Estimates for ideal, clean interfaces

When a cubic K2Se (110)/CdSb-type ZnAs (010) stack is calculated with ML-r2SCAN+rVV10, the work of separation per unit area is 0.84 J/m2.